- Y6WO12(11-20) contacted by calcium(111): ML-r2SCAN+rVV10 with HSE06 band edges (remark: this method failed a lab check) hole barrier 4.14 eV
- Al2 Co1 O6 Ti1 (R3, #146): ML-r2SCAN+U magnon bandwidth 0.90 meV
- Cr3 Fr8 O16 Se1 (Pm, #6), V(O)^× center: ML-r2SCAN+U change of the net moment by a vacancy -0.005 μB
- Ba3GaN3HF (Cc): ML-r2SCAN vibrational free energy (1000 K) -305 meV/atom
- VPt12In3 (P4/mmm): ML-r2SCAN absorption of a small sphere in water (400 to 700 nm) 11.4 μm²/μm³
- Cs3 In1 N2 (Ibam, #72): ML-r2SCAN+rVV10 distance to the next conduction band 0.72 eV
- Co2 Cr2 Mn3 O14 Ta2 (P42/mnm, #136), (1 0 0) face, from the bulk band edges: ML-r2SCAN+U electron affinity 4.50 eV
- Ga3 Pd12 Re1 (P4/mmm, #123): ML-r2SCAN magnetisation 0.026 T